Properties predicted by machine learning for real and hypothetical materials (not first-principles results)

With ML-r2SCAN+rVV10, we obtain for La4P3 (I-43d) a Young's modulus of 91 GPa.